cubic C3H3MnNaO6 (space group P213), 300 K by ML-r²SCAN+U -> isotopically pure lattice thermal conductivity 0.96 W/(m K)
monoclinic SbAsSeS2 (space group P21/c), 300 K by ML-r²SCAN -> isotopically pure lattice thermal conductivity 1.30 W/(m K)
monoclinic SrMgAs2O7 (space group P21/c), 300 K by ML-r²SCAN -> isotopically pure lattice thermal conductivity 2.50 W/(m K)
monoclinic BaGeSe3 (space group P21/m), 300 K by ML-r²SCAN+rVV10 -> isotopically pure lattice thermal conductivity 0.64 W/(m K)
LiPdO(PO4) (space group P-1), at 300 K by ML-r²SCAN -> isotopically pure lattice thermal conductivity 6.9 W/(m K)
tetragonal EuBi2O4Cl (space group P4/mmm), 300 K by ML-r²SCAN -> isotopically pure lattice thermal conductivity 7.1 W/(m K)
WMo3S8 (space group P-6m2), at 300 K by ML-r²SCAN+rVV10 -> isotopically pure lattice thermal conductivity 108 W/(m K)
Y3AgSiSe7 (space group R3) by ML-r²SCAN+rVV10 -> mean lattice thermal conductivity with one isotope of each element at 300 K by the Boltzmann equation in r2SCAN 0.82 W/(m K)